Rough figures, taken from calculations and perturbed at random

wurtzite GaN, C on N's site next to Cd on Ga's site by approximate HSE06 → energy lowering upon pairing, C_N(+1) + Cd_Ga(+1) → C_N–Cd_Ga(+2) 2.95 eV